ML-r2SCAN meta-GGA gives orthorhombic Ni4Co8In4Al21Ta3 (Cmmm) a shear modulus of 87 GPa.
ML-DFT (PBEsol) gives Fe4C (P21/m) a shear modulus of 92 GPa.
ML-r2SCAN meta-GGA gives La10Y5Mg3Tl3O30 (P2/m) a shear modulus of 56 GPa.
ML-r2SCAN meta-GGA gives hexagonal NiTi2As2 (P6_3/mmc) a shear modulus of 62 GPa.